# Output of a DFT surrogate for possibly hypothetical materials

## hexagonal GaN(101̄0) on tetragonal BaTiO₃(100), coincidence cell 3
ML-r²SCAN+rVV10 results
remark: this method failed a lab check
separation work: 1.80 J m⁻²